Estimates for ideal, clean interfaces

Q: What does ML-predicted r2SCAN+rVV10 give for the SrSn2As2(0001)/Y2BiO2(101) interface?
A: The work of separation W_sep is 0.62 J/m2.

Q: What does ML-predicted r2SCAN+rVV10 give for the SrS(100)/KF(100) interface?
A: The work of separation W_sep is 0.3 J/m2.

Q: What does ML-predicted r2SCAN+rVV10 give for the BaAg5(0001)/PtCoO2(0001) interface?
A: The work of separation W_sep is 3.71 J/m2.

Q: What does ML-predicted r2SCAN+rVV10 give for the litharge-structured PbO(001)–Au(001) interface (remark: this method failed a lab check: a work of adhesion's change between two substrates)?
A: The work of separation W_sep is 0.93 J/m2.

Task: estimate the ML-predicted r2SCAN+rVV10 result for the Nb5Te4(110)/Ba2PbO4(110) interface (remark: this method failed a lab check: work of separation).
Answer: work of separation W_sep 1.92 J/m2

Task: estimate the ML-predicted r2SCAN+rVV10 result for the ZrNi3(10-10)/AlGaN2(010) [wurtzite (10-10)] interface (remark: this method failed a lab check: work of separation).
Answer: work of separation W_sep 3.2 J/m2

Q: What does ML-predicted r2SCAN+rVV10 give for P4/mmm NbIr(101) on P-3m1 BaMg2Bi2(10-11) (remark: this method failed a lab check: work of separation)?
A: The work of separation W_sep is 1.68 J/m2.

Q: What does ML-predicted r2SCAN+rVV10 give for the VIr3(111)/CaTi2O4(001) interface?
A: The work of separation W_sep is 2.86 J/m2.